crystal	symmetry	functional	result
La$_3$MnLuS$_7$	P6$_3$	ML-HSE06	reflectance in the transparent region below the gap 0.18
In$_5$MoHf$_4$	P4/mmm	ML-r2SCAN	imaginary dielectric function ε$_2$(633 nm) 22